Estimates for ideal, clean interfaces

compound, functional, remark, W_sep [J/m²]
AlGaAs₂(100) [zincblende (110)] covered by LaScO₃(100), ML-predicted r²SCAN+rVV10, -, 1.92
ThS₂(001) covered by Nb₃Se₄(112̄0), ML-predicted r²SCAN+rVV10, this method failed a lab check: work of separation, 0.77
CaSnF₆(112̄0) covered by PtIn₂(111), ML-predicted r²SCAN+rVV10, this method failed a lab check: work of separation, 0.5
ScB₂(0001) covered by HfW₂(111), ML-predicted r²SCAN+rVV10, -, 8.34
Cu(110) covered by NiGe(101), ML-predicted r²SCAN+rVV10, -, 3.19
GeSe(100) covered by PtGe₂(101), ML-predicted r²SCAN+rVV10, this method failed a lab check: work of separation, 0.71
Sb(0001) on NbSi2(0001) (C40 structure), ML-predicted r²SCAN+rVV10, "this method has passed no lab check, and failed one on pairs that react", 1.22
KrF₂(101) covered by Si₂N₂O(100), ML-predicted r²SCAN+rVV10, -, 2.76